Machine-learning estimates, not calculations

Q: What does ML-predicted r2SCAN+rVV10 give for Im-3m Mo(100) on Cmcm CaTi2O4(001)?
A: The work of separation is 2.71 J/m².

Q: What does ML-predicted r2SCAN+rVV10 give for a film of HoHg(100) on Ga(111)?
A: The work of separation is 2.67 J/m².